# Neural-network predictions for real and hypothetical materials

Compound  Symmetry  Functional  Remark  Result
Pb(001) on Mo2N(101) (anti-anatase structure)  -  ML-r2SCAN+rVV10  this method failed a lab check  W_sep 1.7 J/m2
Zn2Ba5Sb5O  Cmcm, #63  ML-r2SCAN+rVV10  -  plasma energy ħω_p 1.9 eV
Sn3Ge4Sb3P3Se7  P21, #4  ML-r2SCAN+rVV10  -  electron band mass 0.4 m_e
MgBeGe2As4  P1, #1  ML-r2SCANh  -  high-frequency relative permittivity 10
K3GdTa2O8  P-3m1  ML-HSE06 hybrid DFT  -  predicted E_gap 6.0 eV
Ag2ZnSiS4 (010) [Pc] with an Au (100) [Fm-3m] overlayer  -  ML-r2SCAN+rVV10 with HSE06 band edges  this method failed a lab check  φ_Bn 1.5 eV
CdSrH6S2I6  P-3m1, #164  ML-HSE06 hybrid DFT  -  predicted E_gap 3.3 eV
Ti5ON4  Immm, #71  ML-r2SCAN meta-GGA  -  predicted E_gap 0.0 eV